two-layer TaSe$_{2}$ slab by ML-r2SCAN+rVV10 (remark: this method failed a lab check) => work of separation 0.359 J/m²
two-layer NaTi$_{2}$O$_{4}$(OH) slab by ML-r2SCAN+rVV10 (remark: this method failed a lab check) => work of separation 0.502 J/m²
two-layer TaOsSe$_{4}$ slab by ML-r2SCAN+rVV10 (remark: this method failed a lab check) => work of separation 0.356 J/m²
two-layer Bi$_{2}$SeS$_{2}$ slab by ML-r2SCAN+rVV10 (remark: this method failed a lab check) => work of separation 0.273 J/m²